Machine-learning estimates, not calculations

Formula, Theory, Remark, Work of separation [J/m²]
P6_3/mmc NbSe2(0001) on top of I4/mmm In(110), ML-predicted r²SCAN+rVV10, -, 0.77
P6_3/mmc Nb2GaC(0001) on top of F-43m InSb(111)A, ML-predicted r²SCAN+rVV10, this method failed a lab check: work of separation, 3.08
I4/mmm Gd2BiO2(001) on top of P2_1/c ZnAs2(100), ML-predicted r²SCAN+rVV10, this method failed a lab check: work of separation, 1.44
Pm-3m NbIr3(100) on P-3m1 SrMg2As2(0001), ML-predicted r²SCAN+rVV10, this method failed a lab check: work of separation, 2.51